Approximate values: calculated results with some random noise added.

We report the approximate HSE06 transition level ε(0/+1) measured from the VBM for a vacancy of Hf next to interstitial H in HfO2 (Pca21) (remark: the host may rearrange around v_Hf–H_i(+1); the host may rearrange around v_Hf–H_i(0)) as 1.10 eV.
Estimated valence band step from In2Se3-oct to HfS3 for monolayer In2Se3-oct stacked on monolayer HfS3 (remark: this method failed a lab check: barrier for holes) (approximate r²SCAN+rVV10 with HSE06 band edges): about 0.2 eV.
If you need the valence band step from BiClTe to GeBi2Te4 for monolayer BiClTe stacked on monolayer GeBi2Te4 (remark: this method failed a lab check: barrier for holes), approximate r²SCAN+rVV10 with HSE06 band edges gives about 1.10 eV.
Here the electron barrier height shift for B_Si at the a-Co0.50Si0.50/Si contact (plane 4, site 1, 4 Si neighbours, sample 3) is given by approximate r²SCAN (Ansatz, on VASP's structure) as about 0.73 eV.
